Machine-learning estimates for materials that may not exist (not simulated directly).

| compound | theory | remark | energy of formation ΔEf [eV per atom] |
|---|---|---|---|
| amorphous Al₀.₆₃B₀.₃₇O₀.₇₈₂N₀.₄₇₉ | ML-r²SCAN+rVV10 | a learned potential made the glass | -2.23 |
| amorphous Sn60Zn26S14 oxide | ML-r²SCAN+rVV10 | a learned potential made the glass | -1.76 |
| amorphous Fe₇₀Zr₁₅B₁₅ | ML-r²SCAN | a learned potential made the glass | 0.01 |
| amorphous B₅₁Al₂₈Ni₁₆N₅ (density 2.247 g/cm³) | ML-r²SCAN+rVV10 | a learned potential made the glass | -0.04 |
| amorphous 63.7SiO₂-19.1K₂O-8.3P₂O₅-8.9MgO (mol%) | ML-r²SCAN+rVV10 | a learned potential made the glass | -2.77 |
| amorphous Te49B42Bi9 oxide | ML-r²SCAN+rVV10 | a learned potential made the glass | -1.62 |
| amorphous 61.6SiO₂-19.5P₂O₅-12.6CaO-6.3La₂O₃ (mol%) | ML-r²SCAN+rVV10 | a learned potential made the glass | -2.92 |
| amorphous Mo₆₅Nb₂₅B₁₀ | ML-r²SCAN | a learned potential made the glass | 0.16 |
| amorphous B59H34N7 at 1.426 g/cm³ | ML-r²SCAN+rVV10 | a learned potential made the glass | -0.08 |
| amorphous Si₀.₆₈Hf₀.₃₂O₀.₄₆₁N₁.₀₂₆ | ML-r²SCAN+rVV10 | a learned potential made the glass | -1.82 |
| amorphous Si81N19 at 2.442 g/cm³ | ML-r²SCAN+rVV10 | a learned potential made the glass | -0.10 |
| amorphous 70.5SiO₂-9.1Al₂O₃-15.9TiO₂-4.5B₂O₃ (mol%) | ML-r²SCAN+rVV10 | a learned potential made the glass | -2.99 |
| amorphous 78.4SiO₂-12.4GeO₂-6.2ZnO-3.1Y₂O₃ (mol%) | ML-r²SCAN+rVV10 | a learned potential made the glass | -2.80 |
| amorphous Al54In34Mg12 oxide | ML-r²SCAN+rVV10 | a learned potential made the glass | -2.67 |
| amorphous Co₈₁Zr₈Si₁₁ | ML-r²SCAN | a learned potential made the glass | -0.06 |
| amorphous 44.2HfO₂-28.7ZrO₂-10.5Nb₂O₅-16.6WO₃ (mol%) | ML-r²SCAN+rVV10 | a learned potential made the glass | -3.25 |
| amorphous As₃₂Ge₄₃Te₁₈Se₇ | ML-r²SCAN+rVV10 | a learned potential made the glass | 0.07 |
| amorphous 39.9Al₂O₃-39.2SiO₂-21SrO (mol%) | ML-r²SCAN+rVV10 | a learned potential made the glass | -3.18 |
| amorphous 64.1Ta₂O₅-29.1SiO₂-6.8La₂O₃ (mol%) | ML-r²SCAN+rVV10 | a learned potential made the glass | -3.07 |
| amorphous 36.1Al₂O₃-50.3SiO₂-13.6TiO₂ (mol%) | ML-r²SCAN+rVV10 | a learned potential made the glass | -3.09 |
| amorphous Ni₅₅Zr₂₇Si₁₈ | ML-r²SCAN | a learned potential made the glass | -0.51 |
| amorphous 58.7Nb₂O₅-41.3BaO (mol%) | ML-r²SCAN+rVV10 | a learned potential made the glass | -3.02 |
| amorphous B₅S₉₅ | ML-r²SCAN+rVV10 | a learned potential made the glass | -0.04 |
| amorphous Ca₄₄N₄₁C₁₅ (density 2.972 g/cm³) | ML-r²SCAN+rVV10 | a learned potential made the glass | -0.70 |
| amorphous Hf61Sc34Cu5 oxynitride with 30% N | ML-r²SCAN+rVV10 | a learned potential made the glass | -3.06 |
| amorphous Ta60Zr16Hf17Si7 oxide | ML-r²SCAN+rVV10 | a learned potential made the glass | -3.21 |
| amorphous Ge₁₇Se₁₇Ga₆₆ | ML-r²SCAN+rVV10 | a learned potential made the glass | -0.05 |
| amorphous Ge3Se74Te23 | ML-r²SCAN+rVV10 | a learned potential made the glass | 0.09 |
| amorphous Hf60Al22Ta18 oxynitride with 11% N | ML-r²SCAN+rVV10 | a learned potential made the glass | -3.27 |
| amorphous 32.8B₂O₃-50.7SiO₂-16.4Al₂O₃ (mol%) | ML-r²SCAN+rVV10 | a learned potential made the glass | -2.80 |
| amorphous 69ZnO-23SiO₂-8TeO₂ (mol%) | ML-r²SCAN+rVV10 | a learned potential made the glass | -2.00 |
| amorphous Si₀.₈₈Al₀.₁₂O₀.₆₆₇N₀.₈₄₉ | ML-r²SCAN+rVV10 | a learned potential made the glass | -1.83 |